Rough figures, taken from calculations and perturbed at random

Formula & Symmetry & System & Functional & Remark & Result \\
\hline
4H-carborundum & - & P_C–P_Si pair & approximate hybrid DFT (HSE06) & - & binding energy of the complex for (P_C-P_Si)^0 formed from P_C^+ + P_Si^+ + 2 e⁻ (energy released on pairing) 1.28 eV \\
wurtzite aluminium nitride & - & Ge_Al–Si_Al pair & approximate hybrid DFT (HSE06) & - & binding energy of the complex for EF at the VBM (energy released on pairing) -0.71 eV \\
ceria (ceric oxide) & - & Sc_Ce–V_O pair & approximate hybrid DFT (HSE06) & a lower state of Sc_Ce–v_O(0) may be missing; a lower state of v_O(+1) may be missing & binding energy of the complex for (Sc_Ce-V_O)^0 formed from Sc_Ce^- + V_O^+ (energy released on pairing) 0.76 eV \\
monoclinic ordered Hf0.5Zr0.5O2 & #7 & C_O–Ta_Hf pair, an ordered alloy & approximate hybrid DFT (HSE06) & - & binding energy of the complex for neutral pair from neutral constituents (energy released on pairing) 2 eV \\
theta-aluminum(III) oxide & - & Mg_Al–Mg_Al pair & approximate hybrid DFT (HSE06) & - & binding energy of the complex for EF at the VBM (energy released on pairing) 0.15 eV \\
InGaZnO4 & P2/m & Zn on Ga's site next to Zn on Ga's site, an ordered alloy & approximate hybrid DFT (HSE06) & - & binding energy of the complex for (Zn_Ga-Zn_Ga)^2- formed from Zn_Ga^- + Zn_Ga^- (energy released on pairing) -0.77 eV \\
beta-Ga2O3 & C2/m & Be on Ga's site next to Sn on Ga's site & approximate hybrid DFT (HSE06) & - & binding energy of the complex for (Be_Ga-Sn_Ga)^+ formed from Be_Ga^0 + Sn_Ga^+ (energy released on pairing) 0.3 eV \\
monoclinic hafnium(IV) oxide & - & Nb_Hf–Y_Hf pair & approximate hybrid DFT (HSE06) & the host may rearrange around Y_Hf(+1) & binding energy of the complex for Fermi level at the host's own trapped hole's level (energy released on pairing) 0.34 eV \\